A machine-learned model estimated all of the following values to approximate the stated functional; they are not calculations or measurements. Some random noise has been added.

ML-estimated r2SCAN relaxed work of separation for Rh(111) bonded to LaAlO3(10-10) (rhombohedral perovskite structure) with 4.3 atoms/nm² of O in between (remark: not checked against measurements): about 0.98 J/m².
The ML-estimated r2SCAN functional places the interfacial work of separation (both surfaces relaxed, impurity retained by the one that binds it more strongly) for Be(0001) in contact with YB2(10-11) (aluminium diboride structure) across an interface containing 1/3 ML of Cl (remark: not checked against measurements) at 0.2 J/m2.
For the Cd(0001)/RhSi(001) (FeSi structure) boundary decorated with a sheet density of 1.4e15 B atoms per cm² (remark: not checked against measurements), the interfacial work of separation (both surfaces relaxed, impurity retained by the one that binds it more strongly) expected from ML-estimated r2SCAN is about 0.5 J/m2.
The ML-estimated r2SCAN result for the separation energy per unit area (after relaxation, impurity kept on the side that minimizes the energy) of Ru(0001) on X1 oxyorthosilicate-type La2SiO5(-101) with S at a dose of 1.2e15 cm^-2 where the two meet (remark: not checked against measurements) is about 0.21 J/m2.
The ML-estimated r2SCAN work of separation (relaxed separated slabs minus the joined interface, per unit area, with the impurity on its preferred side) for the CoAl(110)/Hf-ended HfB2(0001) (aluminium diboride structure) stack with 8.2 O atoms per square nanometre between the layers (remark: not checked against measurements) is 1.0 J/m².
This section concerns Cr(110)/Na2O(111) (antifluorite structure) with 9.6 atoms/nm² of Si between film and substrate (remark: this method failed a lab check: a work of adhesion's change between two substrates), whose relaxed separation work (lower of the values for leaving the impurity on the film or on the substrate) in ML-estimated r2SCAN+rVV10 is 0.87 J/m².
Estimated work of separation after relaxation for Sb(0001) bonded to WO2(111) (tugarinovite structure) with 10.9 atoms/nm² of O in between (remark: this method has passed no lab check, and failed one on pairs that react) (ML-estimated r2SCAN+rVV10): 0.37 J/m².
The ML-estimated r2SCAN data give the impurity-modified work of separation for Al(111) on B-ended HfB2(0001) (aluminium diboride structure) with 8.4 atoms/nm² of S between them (remark: not checked against measurements) as 1.1 J/m².
The ML-estimated r2SCAN data give the relaxed work of separation for Si-ended CoSi(111) (FeSi structure) coated with Mo(110), with H impurities at 1.1e15 cm⁻² at the boundary (remark: not checked against measurements) as about 2.34 J/m2.
Within the ML-estimated r2SCAN approximation, the work of separation (relaxed, with the impurity staying on whichever surface gives the lower energy) for a film of Ag(111) on pseudobrookite-type Ta3N5(110) with a sheet density of 8.0e14 Ti atoms per cm² at the interface (remark: not checked against measurements) takes the value 1.9 J/m².
Property: interfacial work of separation; system: the interface between Ru(0001) and ZrO2(-111) (baddeleyite structure) containing Cr at 4.5 atoms per nm² (remark: not checked against measurements); ML-estimated r2SCAN value: 1.5 J/m².
The relaxed work of adhesion that ML-estimated r2SCAN assigns to Ta-ended tungsten carbide-type TaN(10-12) coated with W(110), with Al at a coverage of 3/4 ML at the boundary (remark: not checked against measurements) is 3.63 J/m².
Estimated impurity-modified work of separation for an overlayer of Rh(111) on lithium niobate-type LiNbO3(11-20) with B at 0.32 monolayer coverage at the buried interface (remark: not checked against measurements) (ML-estimated r2SCAN): 1.38 J/m2.
In the case of the Sn(100)/rock salt-type LiF(001) interface with 4.2 atoms/nm² of F (remark: this method failed a lab check: a work of adhesion's change between two substrates), the relaxed interfacial work of separation from ML-estimated r2SCAN+rVV10 is about 0.2 J/m².
Density functional theory with ML-estimated r2SCAN+rVV10 puts the interfacial work of separation for Ag(001) deposited over 0.95 ML of Ti on rutile-type SnO2(101) (remark: this method failed a lab check: a work of adhesion's change between two substrates) at 2.1 J/m².
Method: ML-estimated r2SCAN; property: work of separation (relaxed separated slabs minus the joined interface, per unit area, with the impurity on its preferred side); structure: the Mo(110)/TaN-ended ε-Fe2N-type Ta2N(11-21) junction incorporating F at a dose of 7.8e14 cm^-2 (remark: not checked against measurements); value: about 0.87 J/m².
In ML-estimated r2SCAN, the relaxed work of separation (impurity left on the energetically preferred surface) associated with Cr(110)/scheelite-type PbWO4(101) with Cr at an areal density of 5.6 nm^-2 between film and substrate (remark: not checked against measurements) is about 1.7 J/m².
